## Cu2HgTiTe3Se (Cm, monoclinic), Cu vacancy
ML-r2SCAN+rVV10 with HSE06 band edges results
remark: further charges may be stable
trap level E_t − E_v (0/−1): 0.00 eV